According to ML-r2SCAN, PdPt5Cu6 in P2/m has a reflectance (650 nm) of 66.8 %.
At the ML-r2SCAN level, tetragonal Y2Ti4InBi2Pt6 in P4/mbm shows a reflectance (650 nm) of 54.3 %.
At the ML-r2SCAN level, rhombohedral Os2RhGa3 in R-3 shows a reflectance (650 nm) of 43.1 %.
At the ML-r2SCAN level, Rh5Ir2Ga in I4/mmm shows a reflectance (650 nm) of 76.2 %.